Ni2PdGe4 [R-3m] was studied in ML-r²SCAN, where its interband contribution to ε_2 at 1.25 eV equals 23. Within ML-r2SCAN+SOC, Sr(H2AsO4)2 [P-1] is found to have a valence-band spin splitting of 0.0 meV. Within ML-r2SCAN with HSE06 band edges, V3Rh on ZnO(0001) (remark: this method failed a lab check) is found to have a φ_Bp of 3.2 eV. orthorhombic YRuZn4 [Pmc2_1] was studied in ML-r²SCAN, where its (ρλ)_max (worst transport axis) equals 37 ×10⁻¹⁶ Ω m². Within ML-r2SCAN shifted to the HSE06 gap, triclinic Ca3Y4ZnRe4O24 [P-1] is found to have a refractive index at 589 nm for light polarized along c of 2.3. trigonal FrAuI2Cl2 [P3_2] was studied in ML-r2SCAN+rVV10, where its phonon contribution to the Helmholtz free energy (T = 100 K) equals 6 meV/atom. Within ML-r²SCAN, orthorhombic SnW2O8 [Pnnm] is found to have a highest polar longitudinal optical phonon frequency of 1001 cm⁻¹. hexagonal Cs13Ag2P5 [P6_3/mmc] was studied in ML-HSE, where its bandgap calculated with spin–orbit coupling (SOC) equals 1.0 eV.